formula & functional & remark & result \\
\hline
KTa$_{0.25}$Nb$_{0.75}$O$_3$/BiGaO$_3$ heterojunction grown on Ba$_{0.5}$Sr$_{0.5}$TiO$_3$(001) & an ML model of a dielectric-dependent hybrid with spin–orbit coupling & this method failed a lab check & valence band discontinuity ΔE$_v$ (positive if higher in KTa$_{0.25}$Nb$_{0.75}$O$_3$) -0.9 eV \\
LaGa$_{0.75}$Sc$_{0.25}$O$_3$/SrZrO$_3$ heterojunction grown on BiScO$_3$(001) & an ML model of a dielectric-dependent hybrid with spin–orbit coupling & this method failed a lab check & valence band discontinuity ΔE$_v$ (positive if higher in LaGa$_{0.75}$Sc$_{0.25}$O$_3$) 0.5 eV \\